Estimates from a network trained on simulations for materials that may not exist (not simulated directly)

We ran ML-DFT-r2SCAN on the palladium–zinc anti-site defect pair in La₆Mn₁₂Pd₁₄TiZn₄ (#166) (charge: 0) and found that its energy cost of swapping two nearby atoms is 0.30 eV.
When Si and Sr on each other's sites in SrSi3 (P42/mnm) (charge: 0) is calculated with ML-DFT-r2SCAN, the energy cost of swapping two nearby atoms is 3.24 eV.
We ran ML-DFT-r2SCAN on S and Mg on each other's sites in Mg3Zn4S7 (Pcca) (charge: 0) and found that its energy cost of swapping two nearby atoms is 4.88 eV.
We ran ML-DFT-r2SCAN on the aluminum–silicon anti-site defect pair in Al₅Si₃ (#140) (charge: 0) and found that its energy cost of swapping two nearby atoms is 0.28 eV.